Crystal  Symmetry  Theory  Result
Pb2BiGaO6 (lead bismuth gallium oxide)  P21/c  ML-r2SCAN  widest phonon gap 9 cm-1
Cu1 Rh1 Sc1 Si1 Sn1  Pc  ML-r2SCAN  resistivity times mean free path along worst axis 24.2 ×10⁻¹⁶ Ω m²